compound & symmetry & method & bulk modulus [GPa] \\
\hline
Gd₂CrSiO₈ & I4̄m2, tetragonal & ML-r²SCAN & 138 \\